Estimated by a model fitted to DFT

Compound; Method; Work of separation [J/m²]
ZrW2(111) [Fd-3m] on top of Ti2AlN(0001) [P6_3/mmc]; surrogate r2SCAN+rVV10; 5.3
KF(100) [Fm-3m] on top of BaMg2As2(0001) [P-3m1]; surrogate r2SCAN+rVV10; 0.66
R-3m RbDyO2(0001) on R-3 CaPtF6(01-12); surrogate r2SCAN+rVV10; 0.95
MgO2H2(0001) [P-3m1] on top of BeTe(111)A [F-43m]; surrogate r2SCAN+rVV10; 0.32